Properties predicted by machine learning for known or invented materials:

ML-r²SCAN+rVV10 run on CoGa7ZnS6 (P63/mmc) finished: estimated smallest valence-to-conduction band separation at the same k-point = 1.07 eV
ML-r²SCAN run on La2HfMgTi5Ge4Ir3 (P31m) finished: absorptive part of the interband relative permittivity at 5 eV = 10.4
ML-r²SCAN run on Zr3Pt5 (P4/mmm) finished: theoretical density = 14.6 g/cc
ML-r²SCAN run on Al2GaZnSr (Imm2) finished: absorptive part of the interband relative permittivity at 1 eV = 18.3
ML-r²SCAN+rVV10 run on Ba6Sb2Te3 (R-3c), at 300 K finished: coherence contribution to lattice thermal conductivity in percent = 14.3
ML-r²SCAN run on VTe2Br2 (C2/m) finished: energy advantage of parallel spin alignment over the best alternative arrangement = -11 meV per magnetic atom
ML-r²SCAN run on Al3Pd2Rh (P4/mmm) finished: lowest plasmon energy = 19.0 eV
ML-r²SCAN+U shifted to the HSE06 gap run on Fe2Sc6S9O3 (C2/m) finished: reciprocal dispersive power = 7.0
ML-r²SCAN+rVV10 run on La8GeN2 (C2/m) finished: product of resistivity and electron mean free path along the least favourable axis = 40.3 ×10⁻¹⁶ Ω m²
ML-r²SCAN run on NbSc2W3Mo6 (Cmmm) finished: ρλ product along the best axis = 7.6 ×10⁻¹⁶ Ω m²
ML-r²SCAN+U shifted to the HSE06 gap run on AlCoSc2O6 (Cm) finished: optical anisotropy Δn in the long-wavelength limit = 0.102
ML-r²SCAN run on MgZnSi2P4 (I-4) finished: largest longitudinal piezoelectric stress constant = 0.09 C/m²